Crystal & Space group & Case & Method & Lattice thermal diffusivity [mm²/s] \\
\hline
Ca$_4$F$_6$O & P4$_2$/nmc, no. 137 & T = 300 K & ML-DFT-r2SCAN & 2.18 \\
Ba$_7$CuLi$_8$ScTe$_{24}$Y$_7$ & P$\bar{1}$, no. 2 & T = 300 K & ML-r2SCAN+rVV10 & 0.91 \\
Cs$_9$Ga$_3$O$_{11}$Ti & C2/m, no. 12 & T = 300 K & ML-DFT-r2SCAN & 0.387 \\
KAlO2 & R-3m & at 300 K & ML-DFT-r2SCAN & 5.9 \\
ordered Mg$_{0.8}$Cd$_{0.2}$S & R3m, no. 160 & T = 300 K & ML-r2SCAN+rVV10 & 9.0 \\
F$_6$FrGe$_2$O$_2$ & P1, no. 1 & T = 300 K & ML-r2SCAN+U & 0.51 \\
O$_7$Se$_2$Tb$_2$ & P4$_2$/ncm, no. 138 & T = 300 K & ML-DFT-r2SCAN & 1.26 \\
CaIrF6 & R-3 & at 300 K & ML-r2SCAN+U & 0.95 \\